Task: estimate the ML-r²SCAN result for a film of crystalline Ti3Tc on a-ZrO2 (remark: a learned potential made the glass; this method failed a lab check).
Answer: effective work function 3.62 eV

Task: estimate the ML-r²SCAN result for largely disordered Tl3Zr on amorphous Al2O3 (remark: a learned potential made the glass; this method failed a lab check).
Answer: effective work function 3.72 eV

Q: What does ML-r²SCAN give for a film of crystalline Ir3Tc on a-Al2O3, with 4.5 interfacial O atoms per nm² (remark: a learned potential made the glass; this method failed a lab check)?
A: The effective work function is 5.75 eV.

Task: estimate the ML-r²SCAN result for a film of Pt3Ca on a-HfO2 (remark: a learned potential made the glass; this method failed a lab check).
Answer: effective work function 4.04 eV

Q: What does ML-r²SCAN give for a film of CoCu on a-HfO2 (remark: a learned potential made the glass; this method failed a lab check)?
A: The effective work function is 4.10 eV.

Q: What does ML-r²SCAN give for SbY on amorphous ZrO2 (remark: a learned potential made the glass; this method failed a lab check)?
A: The effective work function is 3.58 eV.

Q: What does ML-r²SCAN give for a film of crystalline WZrC2 on a-HfO2 (remark: a learned potential made the glass; this method failed a lab check)?
A: The effective work function is 4.00 eV.

Q: What does ML-r²SCAN give for Ti3Pt on amorphous Al2O3 (remark: a learned potential made the glass; this method failed a lab check)?
A: The effective work function is 3.81 eV.

Q: What does ML-r²SCAN give for Cu3Ru on amorphous ZrO2 (remark: a learned potential made the glass; this method failed a lab check)?
A: The effective work function is 4.12 eV.

Q: What does ML-r²SCAN give for a film of IrW on a-SiO2 (remark: a learned potential made the glass; this method failed a lab check)?
A: The effective work function is 4.45 eV.

Q: What does ML-r²SCAN give for a film of W3Zr on a-HfO2, with 4.5 interfacial O atoms per nm² (remark: a learned potential made the glass; this method failed a lab check)?
A: The effective work function is 3.89 eV.

Q: What does ML-r²SCAN give for Au3Pt on amorphous HfSiO4 with 4.5 O/nm² between them (remark: a learned potential made the glass; this method failed a lab check)?
A: The effective work function is 6.40 eV.